## cuprite-structured Cu2O(111)–Rh(001) interface
ML-r2SCAN+rVV10 results
vertical distance across the interface: 1.7 Å

## Cu1 Ga3 Os1 Pd14 Zr1 (P3)
ML-r2SCAN results
T_lum (film thickness 10 nm): 17 %

## B2 O5 Ra2 (P-1)
ML-HSE06 results
RI: 1.7

## C3 S6 Ta6 Ti1 (C2/m)
ML-r2SCAN results
elastic constant C12: 72 GPa

## Ba1 O2 Sr2 (P4/mbm)
ML-r2SCAN results
absorptive part of the interband relative permittivity at 2 eV: 2.8

## B2 Ni1 Rh5 Sc2 (P4/mbm)
ML-r2SCAN results
reflectance at 650 nm: 56 %

## CoPbAsO6 (P42nm)
ML-r2SCAN+U results
mean-field ordering temperature: 29 K

## Cu4 La3 Y1 (Pbam)
ML-r2SCAN results
elastic constant C33: 80 GPa